CoGeTe [Pbca, No. 61], Se substituting for Te, at the chemical potential limit most favorable to the defect by ML-r2SCAN with HSE06 band edges (remark: further charges may be stable) -> energy of defect formation with the Fermi level at the gap centre 0.17 eV
W3Te2Se4 [P-6m2], Ta on W's site, in the growth that favours it most by ML-r2SCAN+rVV10 with HSE06 band edges (remark: further charges may be stable) -> energy of defect formation with the Fermi level at the gap centre -0.35 eV
Cu2S [P43212], C on S's site, in the growth that favours it most by ML-r2SCAN with HSE06 band edges (remark: further charges may be stable) -> energy of defect formation with the Fermi level at the gap centre 3.80 eV
cooperite (PtS), N substituting for S, at the chemical potential limit most favorable to the defect by ML-r2SCAN with HSE06 band edges (remark: further charges may be stable) -> energy of defect formation with the Fermi level at the gap centre 3.07 eV
ZrRe3Si21O50 [P42/mcm, No. 132], H interstitial defect by an ML model of the study of a defect (r2SCAN, against HSE06's band edges) (remark: further charges may be stable) -> formation energy of the defect with the Fermi level at mid-gap, under growth conditions that favour it 1.25 eV
CaHfS3 [Pnma, No. 62], Y substituting for Hf, at the chemical potential limit most favorable to the defect by ML-r2SCAN with HSE06 band edges (remark: further charges may be stable) -> energy of defect formation with the Fermi level at the gap centre 0.47 eV
N3S3F3 [R-3, No. 148], Ga substituting for N by an ML model of the study of a defect (r2SCAN+rVV10, against HSE06's band edges) (remark: further charges may be stable) -> formation energy of the defect with the Fermi level at mid-gap, under growth conditions that favour it 3.51 eV
Ag2BeSnTe4 [I-4, No. 82], Sb substituting for Sn, at the chemical potential limit most favorable to the defect by ML-r2SCAN+rVV10 with HSE06 band edges (remark: further charges may be stable) -> energy of defect formation with the Fermi level at the gap centre 0.80 eV
TiGeTe6 [C2/m, No. 12], F substituting for Te, at the chemical potential limit most favorable to the defect by ML-r2SCAN+rVV10 with HSE06 band edges (remark: further charges may be stable) -> energy of defect formation with the Fermi level at the gap centre 1.39 eV
BaLaMgAsO6 [F-43m], Se on As's site by an ML model of the study of a defect (r2SCAN, against HSE06's band edges) (remark: further charges may be stable) -> formation energy of the defect with the Fermi level at mid-gap, under growth conditions that favour it 0.55 eV
RbRhO2 [R-3m, No. 166], Rb self-interstitial, at the chemical potential limit most favorable to the defect by ML-r2SCAN with HSE06 band edges (remark: further charges may be stable) -> energy of defect formation with the Fermi level at the gap centre 6.79 eV
Rb2BaP4O12 [I-4, No. 82], Rb self-interstitial, at the chemical potential limit most favorable to the defect by ML-r2SCAN with HSE06 band edges (remark: further charges may be stable) -> energy of defect formation with the Fermi level at the gap centre 0.46 eV
Ba2Ca(BO3)2 [C2/m, No. 12], Ge substituting for B, at the chemical potential limit most favorable to the defect by ML-r2SCAN with HSE06 band edges (remark: further charges may be stable) -> energy of defect formation with the Fermi level at the gap centre 1.75 eV
SbS2 [C2/m, No. 12], N substituting for S by an ML model of the study of a defect (r2SCAN+rVV10, against HSE06's band edges) (remark: further charges may be stable) -> formation energy of the defect with the Fermi level at mid-gap, under growth conditions that favour it 2.71 eV
Mg3Zr3Sn2O12 [Imm2, No. 44], Nb substituting for Zr by an ML model of the study of a defect (r2SCAN, against HSE06's band edges) (remark: further charges may be stable) -> formation energy of the defect with the Fermi level at mid-gap, under growth conditions that favour it 0.92 eV
Al2GeTe [I-42d, No. 122], P substituting for Te by an ML model of the study of a defect (r2SCAN+rVV10, against HSE06's band edges) (remark: further charges may be stable) -> formation energy of the defect with the Fermi level at mid-gap, under growth conditions that favour it 0.45 eV
Cd3ZnTe4 [Pmn21, No. 31], H interstitial defect by an ML model of the study of a defect (r2SCAN+rVV10, against HSE06's band edges) (remark: further charges may be stable) -> formation energy of the defect with the Fermi level at mid-gap, under growth conditions that favour it 2.03 eV
GaP [F-43m], Mg on Ga's site, in the growth that favours it most by ML-r2SCAN with HSE06 band edges (remark: further charges may be stable) -> energy of defect formation with the Fermi level at the gap centre 0.39 eV
HfW2O8 [P213, No. 198], Nb substituting for Hf, at the chemical potential limit most favorable to the defect by ML-r2SCAN with HSE06 band edges (remark: further charges may be stable) -> energy of defect formation with the Fermi level at the gap centre 0.65 eV
Sr3P4 [Fdd2, No. 43], C substituting for P, at the chemical potential limit most favorable to the defect by ML-r2SCAN+rVV10 with HSE06 band edges (remark: further charges may be stable) -> energy of defect formation with the Fermi level at the gap centre 2.69 eV
MgGa2Te4 [I-4, No. 82], Te antisite on the Ga site, at the chemical potential limit most favorable to the defect by ML-r2SCAN with HSE06 band edges (remark: further charges may be stable) -> energy of defect formation with the Fermi level at the gap centre 1.56 eV
SrCu2O2 [I41/amd, No. 141], H interstitial defect, at the chemical potential limit most favorable to the defect by ML-r2SCAN with HSE06 band edges (remark: further charges may be stable) -> energy of defect formation with the Fermi level at the gap centre 2.07 eV
Li5Sc4Al6H30Br5O30 [P-1, No. 2], O self-interstitial, at the chemical potential limit most favorable to the defect by ML-r2SCAN with HSE06 band edges (remark: further charges may be stable) -> energy of defect formation with the Fermi level at the gap centre 1.36 eV
BeCl2 [Ibam, No. 72], O substituting for Cl, at the chemical potential limit most favorable to the defect by ML-r2SCAN+rVV10 with HSE06 band edges (remark: further charges may be stable) -> energy of defect formation with the Fermi level at the gap centre 1.88 eV